crystal; space group; theory; Im ε_inter at ħω = 1.5 eV
Ti₄Ge₄OsRu₃O₄; R3̄; ML-r2SCAN meta-GGA; 19.0
SrTa₃O₈; Cmmm; ML-r2SCAN meta-GGA; 0.522
PtCuAu3; Cmcm; ML-r2SCAN meta-GGA; 17.4
Ca₂TiF₃Sb₄; P4̄m2; ML-r2SCAN meta-GGA; 9.5
LaHg5Au4; C2/m; ML-r2SCAN meta-GGA; 28.3
Cu₂PS₃; Imm2; ML-r2SCAN meta-GGA; 3.53
Sr₃Ag₂Al₃; Cmcm; ML-r2SCAN meta-GGA; 17.7
ScMoMn₄; F4̄3m; ML-r2SCAN meta-GGA; 31.4
ScZnNiCu; F4̄3m; ML-r2SCAN meta-GGA; 9.9
ordered Ba₁.₅Sr₁.₅InAg₃; R3̄m; ML-r2SCAN meta-GGA; 15.0
AsMg₃Al₂; C2/m; ML-r2SCAN meta-GGA; 35.0
Zn12GaSn3; I4mm; ML-r2SCAN meta-GGA; 35.8
Sc4AgZn3; P4/mmm; ML-r2SCAN meta-GGA; 17.6
Al₈Fe₂Cu₁₄Au₂₈O₇; Cm; ML-r2SCAN meta-GGA; 22.0
ScMg₂In₂Zn₂; C2/m; ML-r2SCAN meta-GGA; 36.1
CoNi₂ReC; P4/mmm; ML-r2SCAN meta-GGA; 30.5